Approximate values from a learned model for materials that may not exist (not simulated directly):

* sillenite Bi12GeO20(100)/TiO2(100) [P42/mnm] stack: ML-r²SCAN+rVV10 with HSE06 band edges valence band discontinuity ΔEv (positive if higher in Bi12GeO20) 0.48 eV
* orthorhombic Ag3PS4(010)/tetragonal BaTiO3(110) stack: ML-r²SCAN+rVV10 with HSE06 band edges valence band discontinuity ΔEv (positive if higher in Ag3PS4) 1.56 eV
* orthorhombic Sb2Se3(100)/orthorhombic LaYO3(100) stack: ML-r²SCAN+rVV10 with HSE06 band edges valence band discontinuity ΔEv (positive if higher in Sb2Se3) 1.73 eV
* cubic RbF(100)/cubic GeTe(100) stack: ML-r²SCAN+rVV10 with HSE06 band edges valence band discontinuity ΔEv (positive if higher in RbF) -3.48 eV